Machine-learning estimates for known or invented materials

Q: What does ML-r2SCAN give for a single Bi ↔ Si site swap in tetragonal Sb5Si2Bi (I4/mcm) (charge: 0)?
A: The antisite pair formation energy (nearby sites) is 0.70 eV.

Task: estimate the ML-r2SCAN+rVV10 result for a single Ba ↔ Sb site swap in monoclinic BaSb2O4 (C2/m) (charge: 0).
Answer: antisite pair formation energy (nearby sites) 1.95 eV

Q: What does ML-r2SCAN+U give for a single V ↔ Ca site swap in triclinic Ca8AlV3O16 (P-1) (charge: 0)?
A: The antisite pair formation energy (nearby sites) is 2.09 eV.

Q: What does ML-r2SCAN give for a single Mg ↔ La site swap in hexagonal LaMg5 (P6/mmm) (charge: 0)?
A: The antisite pair formation energy (nearby sites) is 1.26 eV.

Q: What does ML-r2SCAN give for a single Ga ↔ As site swap in trigonal As2Ga3 (P-3m1) (charge: 0)?
A: The antisite pair formation energy (nearby sites) is 1.24 eV.

Task: estimate the ML-r2SCAN result for a single Si ↔ Ti site swap in cubic TiNiSi (F-43m) (charge: 0).
Answer: antisite pair formation energy (nearby sites) 4.47 eV

Q: What does ML-r2SCAN+rVV10 give for a single Co ↔ V site swap in orthorhombic Rb2CoVS4 (Fddd) (charge: 0)?
A: The antisite pair formation energy (nearby sites) is 1.60 eV.

Q: What does ML-r2SCAN+rVV10 give for a single Ge ↔ Si site swap in monoclinic Ge2SiO4 (P2_1/c) (charge: 0)?
A: The antisite pair formation energy (nearby sites) is 2.31 eV.

Task: estimate the ML-r2SCAN result for a single Tc ↔ O site swap in orthorhombic K2TaTcO5F (Cmmm) (charge: 0).
Answer: antisite pair formation energy (nearby sites) 8.50 eV

Task: estimate the ML-r2SCAN+rVV10 result for a single Pb ↔ S site swap in hexagonal PbTaS2 (P6_3/mmc) (charge: 0).
Answer: antisite pair formation energy (nearby sites) 5.36 eV

Task: estimate the ML-r2SCAN result for Ca and La on each other's sites in Ca4La2Rb6O13 (Fmmm) (charge: 0).
Answer: antisite pair formation energy (nearby sites) -0.01 eV

Task: estimate the ML-r2SCAN result for a single Ca ↔ At site swap in monoclinic CaH2At2 (C2/m) (charge: 0).
Answer: antisite pair formation energy (nearby sites) 5.44 eV